# Approximate values from a learned model (not calculations)

## hexagonal Dy(10-11)/orthorhombic Zr2Se(010) junction
ML-r2SCAN+rVV10 results
remark: this method failed a lab check
W_sep: 2.57 J m-2

## orthorhombic LaAsTe(001)/rhombohedral MgPdF6(21-3-2) junction
ML-r2SCAN+rVV10 results
remark: this method failed a lab check
W_sep: 3.07 J m-2

## trigonal SiTe2(01-11)/wolframite InNbO4(010) junction
ML-r2SCAN+rVV10 results
remark: this method failed a lab check
W_sep: 0.48 J m-2

## I4/mcm Mo2B(211) on P3221 SiO2(10-10)
ML-r2SCAN+rVV10 results
remark: this method failed a lab check
W_sep: 2.98 J m-2

## half-Heusler YPtSb(110)/tetragonal CsN3(112) junction
ML-r2SCAN+rVV10 results
remark: this method failed a lab check
W_sep: 0.74 J m-2

## hexagonal TiB2(0001)/orthorhombic Sb2S3(100) junction
ML-r2SCAN+rVV10 results
remark: this method failed a lab check
W_sep: 3.46 J m-2

## hexagonal HfB2(10-11)/spinel MgIn2S4(100) junction
ML-r2SCAN+rVV10 results
remark: this method failed a lab check
W_sep: 1.69 J m-2

## orthorhombic PtSi(011)/rhombohedral AlF3(0001) junction, coincidence cell 2
ML-r2SCAN+rVV10 results
remark: this method failed a lab check
W_sep: 0.83 J m-2

## tetragonal Cu2S(100)/rock-salt NdN(100) junction
ML-r2SCAN+rVV10 results
remark: this method failed a lab check
W_sep: 1.16 J m-2

## cubic CdTe(110)/hexagonal Hf3Al3C5(0001) junction
ML-r2SCAN+rVV10 results
remark: this method failed a lab check
W_sep: 1.47 J m-2

## cubic Ge(111)/rhombohedral Ca2PI(0001) junction
ML-r2SCAN+rVV10 results
remark: this method failed a lab check
W_sep: 0.44 J m-2

## cubic HfRu(110)/orthorhombic Sb2S3(100) junction
ML-r2SCAN+rVV10 results
remark: this method failed a lab check
W_sep: 2.53 J m-2